Machine-learning estimates, not calculations

β-Ga2O3, one Cu atom in an interstitial position immediately neighbouring Mg occupying one Ga site by ML-predicted HSE06 (remark: shallow levels aren't counted) → +1/0 level, VBM-referenced 2.38 eV
wurtzite GaN, nearest-neighbor pair of a fluorine atom at an interstitial site and phosphorus replacing a gallium atom by ML-predicted HSE06 → binding energy of the pair in charge state -1 0.8 eV
hafnon (HfSiO4), substitutional Zr on the Hf sublattice paired with an extra, interstitial Co atom by ML-estimated HSE06 (remark: shallow levels aren't counted) → transition level above valence band (-2/-3) 7.19 eV
MgO (Fm-3m), interstitial Mn atom with charge 0, rock-salt by ML-estimated HSE06 → migration energy 0.25 eV
cubic BAs (F-43m), Na interstitial and Ag on the B sublattice side by side by ML-predicted HSE06 → binding energy (positive if they attract) (Ag_B(-2) + Na_i(+1) → Ag_B–Na_i(-1)) 1.44 eV
Ge (Fd-3m), interstitial Mn diffusion, diamond-cubic, charge +1 by ML-HSE06 → migration barrier 0.37 eV
zinc-blende CdTe, one Y atom in place of a host Cd atom immediately neighbouring N at an interstitial site by ML-HSE06 → binding energy (positive if they attract) (Y_Cd(+1) + N_i(-1) → Y_Cd–N_i(0)) 0.72 eV
hexagonal La2O3 (P-3m1), Ni at an interstitial site in the first coordination shell of an extra Ni atom between lattice sites by ML-predicted HSE06 (remark: shallow levels aren't counted) → E(0/-2) − E_VBM 4.9 eV